## TiNbAu in P4/nmm
ML-r2SCAN results
elastic constant (C13): 128 GPa

## Ag3PaO4 in C2/c
ML-r2SCAN results
elastic constant (C13): 72 GPa

## TiZr4Rh5 in P4/mmm
ML-r2SCAN results
elastic constant (C13): 153 GPa

## Pr2SiMoSO7 in P-6m2
ML-r2SCAN results
elastic constant (C13): 83 GPa

## La2Zn2GaSn3Pt6 in P-4m2
ML-r2SCAN results
elastic constant (C13): 120 GPa

## Ba2MgAs2 in Ibam
ML-r2SCAN+rVV10 results
elastic constant (C13): 25 GPa

## BaNiRhAs2 in I-4m2
ML-r2SCAN results
elastic constant (C13): 62 GPa

## Y2GeSe in R-3m
ML-r2SCAN results
elastic constant (C13): 47 GPa

## SrCa12Mg3Pt4 in Pmmm
ML-r2SCAN results
elastic constant (C13): 22 GPa

## Sc2Pd2Pt in Immm
ML-r2SCAN results
elastic constant (C13): 97 GPa

## LaAu3S3 in P4/mmm
ML-r2SCAN+rVV10 results
elastic constant (C13): 42 GPa

## Na2Ta4O11 in Cc
ML-r2SCAN results
elastic constant (C13): 107 GPa